Machine-learning estimates for materials that may not exist.

ML-r²SCAN with HSE06's shift predicts that amorphous Cu64Bi22Sc14 oxide (remark: a learned potential made the glass; this method failed a lab check) has an estimated optical band gap Eg from the Tauc plot of 3.23 eV.
ML-r²SCAN with HSE06's shift predicts that glassy Ga26As32Te7S35 (remark: a learned potential made the glass; this method failed a lab check) has an estimated optical band gap Eg from the Tauc plot of 1.32 eV.